Surrogate-model predictions for known or invented materials (not simulated directly):

Calculations on LaYGa2O6 [#70] with ML-r2SCAN shifted to the HSE06 gap yield a maximum theoretical PV efficiency for a 0.5-micrometer-thick absorber (direct absorption only) of 0.0 %. Calculations on ordered Gd2Si0.5Ge0.5O5 [#14] with ML-DFT-r2SCAN yield an energy offset of the second conduction band from the first of 0.08 eV. Calculations on the (110) surface of PdAs2 [C2/c] (from the bulk band edges) with ML-DFT-HSE06 yield a conduction band minimum below the vacuum level of 4.51 eV. Calculations on ordered LaGa0.5Al1.5 [#194] with ML-DFT-r2SCAN yield a luminous transmittance T_lum for a 10 nm thin film of 15.7 %.